Machine-learning estimates for possibly hypothetical materials.

Calculations on the Au (111)/single-layer GaSe contact with ML-r2SCAN+rVV10 with HSE06 band edges (remark: this method failed a lab check) yield an electron barrier height of 1.03 eV.
Calculations on Cu$_{3}$VTe$_{3}$Se (R3m) with ML-DFT (r2SCAN) yield a K$_{0}$ of 35.8 GPa.
With ML-DFT (r2SCAN), we obtain for non-crystalline Al$_{0.37}$Sc$_{0.3}$Si$_{0.28}$Mg$_{0.05}$O$_{1.319}$N$_{0.197}$ (remark: a learned potential made the glass) an energy of formation (E$_{form}$) of -2.95 eV atom⁻¹.
With ML-r2SCAN with HSE06's shift, we obtain for non-crystalline La$_{46}$Zn$_{8}$Si$_{46}$ (remark: a learned potential made the glass; this method failed a lab check) a predicted Tauc optical gap of 2.28 eV.
Calculations on Si0.8125Ge0.1875/Si0.3125Ge0.6875 on ZnSe(110) with ML-HSE06 with spin–orbit coupling (remark: this method failed a lab check) yield a valence band lineup (Si$_{0.8125}$Ge$_{0.1875}$ measured from Si$_{0.3125}$Ge$_{0.6875}$) of -0.30 eV.
With ML-DFT (r2SCAN), we obtain for amorphous Hf77Ba21Sc2 oxide (remark: a learned potential made the glass) a static dielectric constant of 17.0.
Calculations on non-crystalline Si$_{21}$Sb$_{15}$Se$_{64}$ with ML-r2SCAN with HSE06's shift (remark: a learned potential made the glass; this method failed a lab check) yield a predicted Tauc optical gap of 1.95 eV.
With ML-RPBE, we obtain for the Zr$_{2}$In$_{2}$Co$_{2}$Ga$_{5}$(10$\bar{1}$1) surface (R3m) a RPBE-calculated hydrogen adsorption energy ΔE_H* of -0.35 eV.
Calculations on Fe16Sc15RuO48 (P1) with ML-DFT (r2SCAN) yield a formation enthalpy of -2.66 eV atom⁻¹.
Calculations on non-crystalline (Al$_{2}$O$_{3}$)$_{0.367}$(Ta$_{2}$O$_{5}$)$_{0.3}$(HfO$_{2}$)$_{0.333}$ with ML-r2SCAN with HSE06's shift (remark: a learned potential made the glass; this method failed a lab check) yield a predicted Tauc optical gap of 4.95 eV.
Calculations on Rb2SnTe4 (P21/c) with ML-r2SCAN+rVV10 yield a predicted bandgap of 1.29 eV.
Calculations on the PrAgAl$_{6}$(312) surface (P4/mmm) with ML-DFT (r2SCAN) yield a surface energy of 1.03 J/m2.